The following values are all machine-learning estimates of the named functional's results, rather than calculations or measurements. Some random noise has been added.

In the case of interstitial nickel bound to the vacancy-dopant cluster BV in diamond cubic Si (Fd-3m), the sequential binding energy (energy with which the preformed neutral cluster holds one further neutral interstitial) from surrogate DFT-HSE06 is 3.50 eV.
Going by surrogate DFT-HSE06, the E_bind (energy released on pairing) for neutral defects for the Mn_i–Ni_i complex in zinc-blende SiGe (an ordered alloy) should be 0.98 eV.
Surrogate DFT-HSE06 | the Be3V complex in diamond cubic Si (Fd-3m) with the Cu_i defect attached | neutral-interstitial binding energy | 2.68 eV
For a system consisting of a Na_Ge-Ni_i pair in zinc-blende Si0.5Ge0.5 (an ordered alloy), the surrogate DFT-HSE06 binding energy (positive if they attract) (between neutral defects) is about 2.68 eV.
In surrogate DFT-HSE06, the binding energy E_b (neutral defects, positive = bound) associated with an antimony substitutional adjacent to a selenium substitutional in silicon-I is 0.65 eV.
For the B3V complex in Ge after capturing one boron atom in an interstitial position, the capture energy (drop in energy on adding one neutral interstitial to the neutral cluster) at the surrogate DFT-HSE06 level of theory is 4.6 eV.
When substitutional zirconium on the germanium site adjacent to substitutional hafnium on the germanium site (ZrGe–HfGe) in zinc blende Si$_{0.5}$Ge$_{0.5}$ (ordered mixed crystal) is treated with surrogate DFT-HSE06, the complex binding energy (positive if bound) for neutral pair from neutral constituents is 0.71 eV.
The pair binding energy (neutral defects, > 0 is attractive) for a Se–Ti defect pair (Se(Si)–Ti(Si)) in diamond cubic Si, according to surrogate DFT-HSE06, is 1.6 eV.
As for interstitial Co complexed with a Pt-on-Ge substitution in zinc-blende Si0.5Ge0.5 (F-43m, #216, long-range-ordered alloy), the complex binding energy for neutral pair from neutral constituents (positive means attraction) with surrogate DFT-HSE06 comes out at 1.52 eV.
